Output of a DFT surrogate for possibly hypothetical materials:

K2BiSbF6 (R3)
functional: ML-r2SCAN+rVV10 shifted to the HSE06 gap
refractive index at 589 nm (across c): 1.72

CaHF4 (I4/mcm)
functional: ML-r2SCAN shifted to the HSE06 gap
refractive index at 589 nm (across c): 1.51

NaNbSe2 (P63/mmc)
functional: ML-r2SCAN shifted to the HSE06 gap
refractive index at 589 nm (across c): 4.66

NiNb2O6 (P321)
functional: ML-r2SCAN+U shifted to the HSE06 gap
refractive index at 589 nm (across c): 2.42

Zn3MnFe8O16 (P-4m2)
functional: ML-r2SCAN+U shifted to the HSE06 gap
refractive index at 589 nm (across c): 2.33

FeLaTeO6 (P-31c)
functional: ML-r2SCAN shifted to the HSE06 gap
refractive index at 589 nm (across c): 2.01

bismuth sulfide chloride (P3m1)
functional: ML-r2SCAN+rVV10 shifted to the HSE06 gap
refractive index at 589 nm (across c): 2.99

K2ZrGe3O9 (P63/m)
functional: ML-r2SCAN shifted to the HSE06 gap
refractive index at 589 nm (across c): 1.70

BaSn6GeTe9 (R-3m)
functional: ML-r2SCAN+rVV10 shifted to the HSE06 gap
refractive index at 589 nm (across c): 5.01

KBa3TaO6 (R-3c)
functional: ML-r2SCAN shifted to the HSE06 gap
refractive index at 589 nm (across c): 1.97

CsLi6NbO6 (R-3m)
functional: ML-r2SCAN shifted to the HSE06 gap
refractive index at 589 nm (across c): 1.91

NiO2 (P63mc)
functional: ML-r2SCAN+U+rVV10 shifted to the HSE06 gap
refractive index at 589 nm (across c): 3.61